ML estimates for known or invented materials (not simulated directly).

Ni3InSnSe2 in R-3m by ML-r²SCAN+rVV10 => K0 87 GPa
rhombohedral Tb15Sm5Be6Fe2Se8 in R-3m, no. 166 by ML-r²SCAN+rVV10 (remark: 4f levels left out) => estimated bandgap 0.00 eV